{"compound": "IrRu3", "space_group": "Pm-3m", "method": "ML-r2SCAN", "vibrational free energy (50 K) [meV/atom]": 31.1}
{"compound": "Mg₃In₆Si₂SnP₄N₈", "space_group": "P3", "method": "ML-r2SCAN", "vibrational free energy (50 K) [meV/atom]": 62.6}
{"compound": "Ag₂Al₂Se₃S", "space_group": "C2", "method": "ML-r2SCAN", "vibrational free energy (50 K) [meV/atom]": 32.9}
{"compound": "Rb₃PSe₄", "space_group": "R3c", "method": "ML-r2SCAN+rVV10", "vibrational free energy (50 K) [meV/atom]": 22.9}